Estimates, from a fitted model

compound | ML-estimated thermal conductivity [W/(m K)]
Cu$_3$InSe$_4$ = 11
SrNd$_2$Te$_4$ = 1.1
Sb$_{1.8}$Bi$_{0.24}$S$_{2.368}$O$_{0.592}$ = 0.77
HfIrSn = 8
SrGa$_2$SiS$_6$ = 1.0
Ba4GdB3O10 = 1.5
KMgPb = 1.5
Li$_4$Dy$_2$TeS$_4$ = 1.6